ML-r2SCAN+rVV10 predicts that the Cd(10-10)/PtTe2 monolayer contact has an unrelaxed interfacial cleavage energy of 0.52 J/m2.
ML-r2SCAN+rVV10 gives the NiAl(110)/WSe2 monolayer contact an unrelaxed interfacial cleavage energy of 0.57 J/m2.